Output of a DFT surrogate for possibly hypothetical materials.

We ran ML-r2SCANh on TiBiTlO$_4$ (P2$_1$/c, No. 14) and found that its electronic permittivity is 4.98. When Ti$_3$ZrHf$_2$O$_{12}$ (Amm2, No. 38) is calculated with ML-HSE06, the electronic permittivity is 5.00. We ran ML-r2SCAN on Ag$_3$In$_{18}$Al$_5$Mg$_4$S$_{40}$ (P-1, No. 2) and found that its electronic permittivity is 6.34. We ran ML-r2SCAN on BeGaAlTe4 (I-4) and found that its electronic permittivity by r2SCAN is 8.1. When benzonitrile (Pc, No. 7) is calculated with ML-HSE06, on the structure from r2SCAN, the electronic permittivity in HSE06 is 3.05. We ran ML-HSE06 on Sr4CaO5 (I4/m) and found that its electronic permittivity is 3.36. We ran ML-r2SCAN on Bi$_2$MgSe$_4$ (C2/m, No. 12) and found that its electronic permittivity by r2SCAN is 10.4. When Ca3MnI4 (P21/c) is calculated with ML-r2SCAN, the electronic permittivity by r2SCAN is 4.61. We ran ML-r2SCAN on Al$_3$MgON$_3$ (P-1, No. 2) and found that its electronic permittivity is 3.90. We ran ML-r2SCAN and r2SCAN+rVV10 on NaBa2Sr2SiS4 (P-42m) and found that its electronic permittivity is 5.20. We ran ML-HSE06 on Sr$_{10}$Al$_2$TePb$_2$Se$_{16}$ (Cc, No. 9) and found that its electronic permittivity is 6.02. We ran ML-r2SCAN on Tl3AsSe4 (I-43m) and found that its electronic permittivity by r2SCAN is 8.6. We ran ML-r2SCAN on In(BF4)3 (P63/m) and found that its electronic permittivity is 1.95. When Sc$_2$FeYO$_6$ (P2$_1$, No. 4) is calculated with ML-r2SCAN and HSE06, the electronic permittivity is 4.42. When NiZnCaCl$_6$ (P-31c, No. 163) is calculated with ML-HSE06, the electronic permittivity is 3.20. We ran ML-r2SCAN on SnGa$_2$MgN$_4$ (Pmn2$_1$, No. 31) and found that its electronic permittivity by r2SCAN is 5.56.